At the ML-r2SCAN meta-GGA level, intermetallic Lu3Pd6Al2 (Im-3m) shows a bulk modulus B0 of 121 GPa.